Formula & Space group & Case & Functional & Ionization energy [eV] \\
\hline
tetragonal B1 Ba1 Cu1 In1 O5 (100) surface & P4bm & from the bulk band edges & ML-DFT-HSE06 & 6.74 \\